Estimated by a model fitted to DFT

## BaO(100) deposited on LaOBr(001)
ML-r2SCAN+rVV10 results
work of separation: 0.34 J/m²

## SrF2(111) deposited on BeS(110)
ML-r2SCAN+rVV10 results
work of separation: 0.8 J/m²

## Sr2Ta2O7(010) deposited on LaInO3(001)
ML-r2SCAN+rVV10 results
work of separation: 1.33 J/m²

## Ti2O(0001) deposited on rhombohedral MoS2(0001)
ML-r2SCAN+rVV10 results
remark: this method failed a lab check: work of separation
work of separation: 2.15 J/m²

## Rb2Se3(010) deposited on LaRhO3(100)
ML-r2SCAN+rVV10 results
work of separation: 0.73 J/m²

## P4/mmm CoPt(001) on Fm-3m Fe3Al(100)
ML-r2SCAN+rVV10 results
work of separation: 4.99 J/m²

## CoPt(101) deposited on PtTe(0001)
ML-r2SCAN+rVV10 results
work of separation: 1.63 J/m²

## I4/mmm NbPd3(001) on Pm-3m ScPt3(100)
ML-r2SCAN+rVV10 results
work of separation: 6 J/m²

## F-43m HfPdSn(110) on R-3m CuInO2(01-12)
ML-r2SCAN+rVV10 results
work of separation: 2.31 J/m²

## ScPd3(111) deposited on SnNb2O6(100)
ML-r2SCAN+rVV10 results
remark: this method failed a lab check: work of separation
work of separation: 1.61 J/m²

## InN(0001)B deposited on cubic HfO2(111)
ML-r2SCAN+rVV10 results
work of separation: 2.5 J/m²

## PdGa(100) deposited on Cs2TeBr6(100)
ML-r2SCAN+rVV10 results
remark: this method failed a lab check: work of separation
work of separation: 0.28 J/m²